Machine-learning estimates, not calculations

Task: estimate the ML-estimated HSE06 result for interstitial Cr paired with a N interstitial in ferroelectric orthorhombic HfO2.
Answer: binding energy (positive if they attract) (Cr_i(-3) + N_i(-1) → Cr_i–N_i(-4)) 0.18 eV